Crystal, Space group, Method, Imaginary part of the dielectric constant due to interband transitions at 2 eV
MnWNb2, #58, ML-DFT (r2SCAN), 28.9
La3CrGa12, P4/mmm, ML-DFT (r2SCAN), 28.8